Machine-learning estimates for possibly hypothetical materials

## Hf7TiNb12Ru4 in P1
ML-r2SCAN meta-GGA results
plasma frequency: 3.63 eV

## AlAuZr in Pnma, orthorhombic
ML-r2SCAN meta-GGA results
plasma frequency: 2.50 eV

## Ba$_{4}$Te$_{2}$N in I4/mmm, tetragonal
ML-r2SCAN meta-GGA results
plasma frequency: 2.33 eV

## Hg$_{2}$RbF$_{8}$ in R-3, rhombohedral
ML-r2SCAN meta-GGA results
plasma frequency: 1.06 eV

## CuCo$_{2}$Ge$_{3}$ in Pnma, orthorhombic
ML-r2SCAN, from the Fermi surface results
mean plasma frequency: 3.18 eV

## CSb7 in Im-3m
ML-r2SCAN+rVV10 results
plasma frequency: 5.97 eV

## MnOsIrO6 in P-31c
ML-r2SCAN+U results
plasma frequency: 1.39 eV

## Ca2Si2Al in C2/m
ML-r2SCAN meta-GGA results
plasma frequency: 2.57 eV

## AgZn$_{2}$Au$_{4}$Mg in R-3m, rhombohedral
ML-r2SCAN meta-GGA results
plasma frequency: 8.24 eV

## Pd$_{2}$HgGaZn in P4/mbm, tetragonal
ML-r2SCAN+rVV10, from the Fermi surface results
mean plasma frequency: 6.19 eV

## RhPd2Ga8 in P4/nmm
ML-r2SCAN meta-GGA results
plasma frequency: 5.69 eV

## Mg2Sc2GeSb9 in P1
ML-r2SCAN+rVV10 results
plasma frequency: 2.81 eV

## tetragonal IrPd2Al2Bi in P4/nmm
ML-r2SCAN meta-GGA results
plasma frequency: 5.02 eV

## Hf3RuIn3Sn2 in Amm2
ML-r2SCAN meta-GGA results
plasma frequency: 2.70 eV

## CaInIr4 in F-43m
ML-r2SCAN meta-GGA results
plasma frequency: 3.52 eV

## LaCoSnGe in Cmcm
ML-r2SCAN meta-GGA results
plasma frequency: 3.07 eV